Values estimated by a neural network for known or invented materials:

compound & space group & system & functional & remark & (+1/0) CTL above the VBM [eV] \\
\hline
SrBa2As2 & P-3m1, no. 164 & Vac_As center & ML-r2SCAN with HSE06 band edges & further charges may be stable & 1.15 \\